# ML estimates for real and hypothetical materials

[ML-r2SCAN] SrLu2O4 (Fd-3m), at 300 K: phonon thermal conductivity of the isotopically pure crystal = 11.7 W m⁻¹ K⁻¹
[ML-r2SCAN+rVV10] CsLiUTe3 (Cmcm), at 300 K: phonon thermal conductivity of the isotopically pure crystal = 1.36 W m⁻¹ K⁻¹
[ML-r2SCAN+U] Mg3SrO4 (Cmmm), absolute temperature 300 K: phonon thermal conductivity of the isotopically pure crystal = 5.0 W m⁻¹ K⁻¹
[ML-r2SCAN+rVV10] Rb2PtAs2 (Cmcm), at 300 K: phonon thermal conductivity of the isotopically pure crystal = 0.60 W m⁻¹ K⁻¹
[ML-r2SCAN] Sr3Sn2O7 (Imm2), at 300 K: phonon thermal conductivity of the isotopically pure crystal = 2.46 W m⁻¹ K⁻¹
[ML-r2SCAN] Sr4N2Po (Cmcm), absolute temperature 300 K: phonon thermal conductivity of the isotopically pure crystal = 1.68 W m⁻¹ K⁻¹
[ML-r2SCAN+U] CrNiMo2O6 (R3), absolute temperature 300 K: phonon thermal conductivity of the isotopically pure crystal = 18.7 W m⁻¹ K⁻¹
[ML-r2SCAN+rVV10] GaIn2P3 (P3m1), temperature: 300: average LTC at room temperature excluding isotope scattering, from r2SCAN Boltzmann transport calculations = 43 W m⁻¹ K⁻¹
[ML-r2SCAN] AgGeS(AsS4) (P21212), absolute temperature 300 K: phonon thermal conductivity of the isotopically pure crystal = 0.61 W m⁻¹ K⁻¹
[ML-r2SCAN] Sc9Ga6O20F5 (P-4m2), absolute temperature 300 K: phonon thermal conductivity of the isotopically pure crystal = 7.4 W m⁻¹ K⁻¹
[ML-r2SCAN+rVV10] LaSc3S6 (R-3): average LTC at room temperature excluding isotope scattering, from r2SCAN Boltzmann transport calculations = 2.48 W m⁻¹ K⁻¹
[ML-r2SCAN] Al4In2Ge3S3 (Cc): average LTC at room temperature excluding isotope scattering, from r2SCAN Boltzmann transport calculations = 5.6 W m⁻¹ K⁻¹
[ML-r2SCAN] ordered Ba0.5Sr0.5Y2ZnO5 (Pnma), absolute temperature 300 K: phonon thermal conductivity of the isotopically pure crystal = 2.75 W m⁻¹ K⁻¹
[ML-r2SCAN+U] GdMoO4 (I41/amd), at 300 K: phonon thermal conductivity of the isotopically pure crystal = 6.4 W m⁻¹ K⁻¹
[ML-r2SCAN+U] Ca2NiUO6 (Fm-3m), absolute temperature 300 K: phonon thermal conductivity of the isotopically pure crystal = 3.8 W m⁻¹ K⁻¹
[ML-r2SCAN] RbH2NbO4 (P1), absolute temperature 300 K: phonon thermal conductivity of the isotopically pure crystal = 0.92 W m⁻¹ K⁻¹
[ML-r2SCAN+rVV10] ordered CuAlTe1.5S0.5 (C2): average LTC at room temperature excluding isotope scattering, from r2SCAN Boltzmann transport calculations = 7.3 W m⁻¹ K⁻¹
[ML-r2SCAN+rVV10] Sr2ZrMn3Ge2S11 (R3m), absolute temperature 300 K: phonon thermal conductivity of the isotopically pure crystal = 1.04 W m⁻¹ K⁻¹
[ML-r2SCAN] MgCdZnO3 (Cc), absolute temperature 300 K: phonon thermal conductivity of the isotopically pure crystal = 11.9 W m⁻¹ K⁻¹
[ML-r2SCAN+rVV10] Be2AlSbTe2 (P1), absolute temperature 300 K: phonon thermal conductivity of the isotopically pure crystal = 36 W m⁻¹ K⁻¹
[ML-r2SCAN+rVV10] LiMgScF6 (P-31c), absolute temperature 300 K: phonon thermal conductivity of the isotopically pure crystal = 5.1 W m⁻¹ K⁻¹
[ML-r2SCAN+rVV10] TlYSe2 (R-3m): average LTC at room temperature excluding isotope scattering, from r2SCAN Boltzmann transport calculations = 1.70 W m⁻¹ K⁻¹
[ML-r2SCAN] RbAcPtO3 (C2/m), absolute temperature 300 K: phonon thermal conductivity of the isotopically pure crystal = 3.4 W m⁻¹ K⁻¹
[ML-r2SCAN+rVV10] Cl2O5 (P21/c), absolute temperature 300 K: phonon thermal conductivity of the isotopically pure crystal = 1.11 W m⁻¹ K⁻¹